Machine-learning estimates, not calculations

BaNiF6 (11-20) [R-3m] on top of ZrO2 (101) [P42/nmc] was studied in surrogate r2SCAN+rVV10, where its work per unit area to separate the interface into two free surfaces equals 0.78 J/m^2.